Machine-learning estimates, not calculations

When a Si(Hf)-Cr(i) pair in HfZrO4 (hafnium zirconium oxide) [Pc, monoclinic] (an ordered alloy) is calculated with estimated DFT-HSE06, the binding energy for Si(Hf)^{×} + Cr(i)′ → (Si(Hf)–Cr(i))′ (isolated defects minus complex) is 1.3 eV. When Be on Ce's site next to Mg on Ce's site in ceria (CeO2) [Fm-3m] is calculated with surrogate DFT-HSE06, the binding energy for Be(Ce)^{•} + Mg(Ce)^{•} → (Be(Ce)–Mg(Ce))^{••} (isolated defects minus complex) is 1 eV. When a Ga(As)-K(i) pair in GaAs (gallium arsenide) is calculated with surrogate DFT-HSE06, the binding energy for neutral defects (isolated defects minus complex) is 1.46 eV. We ran ML-DFT-HSE06 on W on Al's site next to interstitial H in wurtzite AlN [P63mc] and found that its binding energy for p-type limit, EF = Ev (isolated defects minus complex) is -1.53 eV. When F on N's site next to P on Ga's site in wurtzite GaN [P63mc] is calculated with estimated DFT-HSE06, the binding energy for neutral defects (isolated defects minus complex) is 1.6 eV. When a Cl(N)-C(i) pair in h-BN [P6_3/mmc, hexagonal] is calculated with estimated DFT-HSE06, the binding energy for Cl(N)^{×} + C(i)′ → (Cl(N)–C(i))′ (isolated defects minus complex) is 4.22 eV. We ran ML-DFT-HSE06 on a Sn(La)-Co(i) pair in rhombohedral LaAlO3 and found that its binding energy for Sn(La)′ + Co(i)^{×} → (Sn(La)–Co(i))′ (isolated defects minus complex) is 0.87 eV. We ran ML-estimated DFT-HSE06 on a Ba(Hf)-La(Hf) pair in m-HfO2 and found that its binding energy for Ba(Hf)^{×} + La(Hf)′ → (Ba(Hf)–La(Hf))′ (isolated defects minus complex) is 0.5 eV.